Estimates from a network trained on simulations:

Crystal & Symmetry & Theory & Incompressibility [GPa] \\
\hline
Ba6CaV6O20 & R3c & ML-r2SCAN meta-GGA & 81 \\